## amorphous Si69La17Y14 oxynitride with 32% N
ML-r²SCAN+rVV10 results
remark: a learned potential made the glass
formation energy: -2.60 eV/atom

## AuAlTe2 in #122, Al_Te center, in the growth limit that most favours this defect
ML-r²SCAN+rVV10 with HSE06 band edges results
remark: further charges may be stable
formation energy with Fermi level in mid gap: 3.06 eV

## CuAs4S11 in #14
ML-r²SCAN+U results
bulk modulus: 13.1 GPa

## 1L WSSe (S side down) on a Ru (10-11) electrode
ML-r²SCAN+rVV10 with HSE06 band edges results
remark: this method failed a lab check
electron barrier: 0.74 eV

## K3RhCl6 in #14
ML-r²SCAN+rVV10 results
mean electron effective mass: 2.9 electron masses

## Hf13S24 in #2
ML-r2SCAN results
bulk modulus: 43.5 GPa

## molybdenum, dilute Cu dopant
ML-r2SCAN results
heat of solution from its element: 1.12 eV

## CsH2 in C222, (011) surface
ML-r²SCAN+rVV10 results
surface energy: 0.19 J/m²

## Cs2RbHgF6 in #225
ML-HSE06 results
predicted band gap: 0.39 eV

## film of tetragonal SrS2 (100) on 4H-CdBr2 (0001) [4H polytype]
ML-r²SCAN+rVV10 with HSE06 band edges results
valence offset (film less substrate): 3.40 eV

## Tc3Rh on amorphous HfO2
ML-r2SCAN results
remark: a learned potential made the glass
unrelaxed work of separation: 2.33 J/m²

## crystalline Ta3OsN4 on top of a-ZrO2, with 2 interfacial O atoms per nm²
ML-r2SCAN results
remark: a learned potential made the glass
unrelaxed work of separation: 2.83 J/m²

## ScCu4As2 in P42/mnm
ML-r2SCAN results
plasma frequency: 3.71 eV

## La3Co2Ga3 in #12
ML-r2SCAN results
bulk modulus: 62 GPa

## rhombohedral ZrCl2 (0001)/hexagonal perovskite Ba5Ta4O15 (0001)
ML-r²SCAN+rVV10 results
remark: this method failed a lab check
work of separation: 0.33 J/m²

## Sr2OF2 in #43
ML-r2SCAN results
remark: without LO-TO splitting
highest zone-center phonon frequency: 443 cm⁻¹

## (010)-oriented LiHMoO4 surface in #7
ML-r²SCAN+D4 results
ionization potential: 8.13 eV

## dicesium neptunyl tetrachloride in #12
ML-r²SCAN+rVV10 results
mean electron effective mass: 14.3 electron masses

## Zn3InN3 in #31
ML-r2SCAN results
shear modulus: 61 GPa

## amorphous Sn0.81In0.06Te0.13
ML-r²SCAN with HSE06's shift results
remark: a learned potential made the glass; this method failed a lab check
predicted Tauc gap: 0.27 eV

## YCo2SiGe in #6
ML-r2SCAN results
resistivity at 300 K: 24.7 μΩ cm

## SrCaSc2O5 in #69
ML-r2SCAN results
bulk modulus: 130 GPa

## GaAs (001) contacted by Ta2B
ML-r²SCAN with HSE06 band edges results
remark: this method failed a lab check
electron barrier: 0.57 eV

## magnesium aluminate in #4, interstitial magnesium (Mg_i) diffusion, ion charge: 2, path: the easiest
ML-r²SCAN on a learned potential's paths results
migration barrier: 1.03 eV